Output of a DFT surrogate:

formula  space group  case  functional  remark  result
CdNa2SnTe4  I-42m  -  ML-HSE06+D3  -  estimated band gap 1.17 eV
Ru(0001) on top of SrMg2Sb2(0001)  -  -  ML-r2SCAN+rVV10  this method failed a lab check  ideal work of separation (W_sep) 2.06 J/m^2
Br3EuFr  Cmcm  -  ML-HSE  -  estimated band gap 3.02 eV
GaAs1−xSbx (x = 0.6875)/In0.3125Al0.6875As0.5Sb0.5 heterojunction, (001) orientation, at the in-plane lattice constant of GaAs  -  -  ML-HSE06 + spin-orbit coupling  this method failed a lab check  barrier height for electrons going from GaAs0.3125Sb0.6875 to In0.3125Al0.6875As0.5Sb0.5 -0.10 eV
non-crystalline Ti0.38Sr0.38Zr0.24Ox  -  -  ML-r2SCAN with HSE06's shift  a learned potential made the glass; this method failed a lab check  estimated optical gap E_opt from Tauc extrapolation 4.62 eV
Ag3AsO4 (silver arsenate)  C2/c  (Ag_As + As_Ag) defect complex, charge: 0  ML-r²SCAN  -  ΔE for site exchange of a nearby atom pair 4.87 eV
FeP6S24Sb3  R3  -  ML-r2SCAN+U  -  electron effective mass m* 5.1 m0
MnHPO3  P21/c  -  ML-r2SCAN+U and HSE06  -  static k value 6.45
AgF8GaSr2  Pm  -  ML-r²SCAN  -  static k value 9.4
non-crystalline SiHfZrOx (Si:Hf:Zr = 58:37:5)  -  -  ML-r2SCAN+rVV10  a learned potential made the glass  formation energy -3.24 eV/atom
Ti5Ge3 on O-terminated diamond(001)  -  -  ML-r²SCAN  -  specific interfacial energy -4.79 J/m^2
Bi5Pd2Rb4(001) slab  P2/m  -  ML-r2SCAN+rVV10  -  surface energy γ 0.31 J/m^2
AgCu5Pt4  Pmmm  -  ML-r²SCAN  -  formation energy per atom -0.10 eV/atom
FeRhIr4  Pmmm  Ir migration by the vacancy mechanism, path: the easiest  ML-r2SCAN on a learned potential's paths  -  diffusion energy barrier 2.20 eV
amorphous Si62Bi28Ga10 oxide  -  -  ML-r2SCAN with HSE06's shift  a learned potential made the glass; this method failed a lab check  estimated optical gap E_opt from Tauc extrapolation 4.50 eV
KLa(CO3)2  C2/c  -  ML-r2SCAN and HSE06  -  high-frequency dielectric constant ε∞ 2.64
F8MnO12V6Y  P-1  -  ML-r2SCAN+U  without LO-TO splitting  maximum zone-center phonon frequency (no LO-TO splitting) 897 cm-1
O8Sr5(112) slab  C2/m  from the bulk band edges  ML-r2SCAN+U  -  ionisation energy 4.11 eV
O2RbSc  Pna21  -  ML-r²SCAN  -  rigidity modulus 18.4 GPa
Sb2Te3(0001) on top of AgLaOS(001)  -  -  ML-r2SCAN+rVV10  this method failed a lab check  ideal work of separation (W_sep) 0.77 J/m^2
KZnMn  C2/m  neutral K vacancy, K-rich  ML-r²SCAN  -  defect formation enthalpy ΔHf 1.01 eV
MnTa  Fd-3m  V_{Mn}[0] defect, Mn-rich  ML-r²SCAN  -  defect formation enthalpy ΔHf 2.28 eV
Au(111) on top of HfSi2(111)  -  -  ML-r2SCAN+rVV10  this method failed a lab check  separation work 2.27 J/m^2
CaGa3LaS7(331) slab  Cmm2  -  ML-r2SCAN+rVV10  -  surface energy γ 0.72 J/m^2
amorphous Zr61Mo29Si10  -  -  ML-r²SCAN  a learned potential made the glass  formation energy -0.05 eV/atom
Cu(100) on a Rb2PtC2(11-20) substrate  -  -  ML-r2SCAN+rVV10 with HSE06 band edges  this method failed a lab check  n-type SBH 0.60 eV
amorphous HfO2 with a crystalline W3MoN4 overlayer, interfacial oxygen 4.5 nm⁻²  -  -  ML-r²SCAN  a learned potential made the glass  work per unit area to separate the interface without relaxation 4.08 J/m^2
Bi14KN35Ta14(0001) slab  P3  -  an ML model of the study of adsorption in HSE06 (starting from r2SCAN's structures)  -  E_ads(H) from HSE06 -0.26 eV
Ba2CaGe2O7  I4/mmm  -  ML-r²SCAN  -  formation energy per atom -2.52 eV/atom
In2Ir3SrTi6Y3  Pmc21  -  ML-r²SCAN  -  estimated band gap 0.00 eV
Ba3IrO6  C2/m  -  ML-PBEsol+U  -  static k value 23.1
Sb31P2Te32S31  P1  -  ML-vdW-DF3-opt2  -  formation energy per atom -0.12 eV/atom